Machine-learning estimates, not calculations

| Formula | Functional | Remark | Result |
|---|---|---|---|
| Ca(001)/corundum-structured In₂O₃(112̄0) | ML-predicted r2SCAN+rVV10 | this method failed a lab check: a work of adhesion's change between two substrates | interface separation energy 2.91 J m-2 |
| P4mm BaTiO3(100) on P63/mmc BaAgP(10-10) | ML-predicted r2SCAN+rVV10 | - | work of separation per unit area 0.7 J m-2 |
| Tc(0001) grown on hexagonal Si₃N₄(101̄0) | ML-predicted r2SCAN+rVV10 | this method failed a lab check: work of separation | work of separation per unit area 2.98 J m-2 |
| CoAl(110)/HfSiO₄(101) | ML-predicted r2SCAN+rVV10 | this method failed a lab check: a work of adhesion's change between two substrates | interface separation energy 1.28 J m-2 |